At the ML-r2SCAN level, Sc2Mn8N7O (space group C2/m) shows a r2SCAN plasma frequency of 1.9 eV.
At the ML-r2SCAN level, PPt5Se (space group P4/mmm) shows a Drude plasma frequency of 3.9 eV.
According to ML-r2SCAN, Nb3Pt2Mo3 intermetallic (space group Immm) has a Drude plasma frequency of 4.3 eV.
At the ML-r2SCAN level, yttrium niobium nitride (Y2NbN3) (space group Pnma) shows a Drude plasma frequency of 4.2 eV.
At the ML-r2SCAN level, Sr2Au3SnGa4 (space group P-4m2) shows a Drude plasma frequency of 5.0 eV.
At the ML-r²SCAN+U level, RaSr4Fe5O15 (space group P4/mmm) shows a Drude plasma frequency of 3.0 eV.
At the ML-r2SCAN level, Sc2Nb2Fe4Si2Pt5 (space group P-6m2) shows a Drude plasma frequency of 2.0 eV.
At the ML-r2SCAN level, V2CuFe (space group I4/mmm) shows a Drude plasma frequency of 4.3 eV.